Predictions of a model fitted to DFT for real and hypothetical materials (not calculations):

When the (011) SrCrP2O7 surface (P-1, no. 2) (from the bulk band edges) is calculated with ML-HSE06, the ionization energy is 5.48 eV.
We ran ML-HSE06 on the (10-12) CaMg2As2 surface (P-3m1, no. 164) (from the bulk band edges) and found that its ionization energy is 4.23 eV.